Estimates, from a fitted model

Columns: ML-estimated microhardness [GPa]; ML-estimated volume per atom V₀ [Å³ per atom]
Ge₂H₂S₅ = 1.6 21.6
Co₃Ge = 5.2 11.36
Si4Re (Pnnm) = 13 14.00
EuSeO₄ = 4.1 14.06
IrAg₁₆Sn₂Se₁₄ = 1.0 22.6
Eu₆CdCu₃O₁₃ = 7.2 13.30
Zr₂Al₀.₁Sn₀.₉C = 3.8 17.57
Pb2Se2AsBrO8 = 1.9 16.52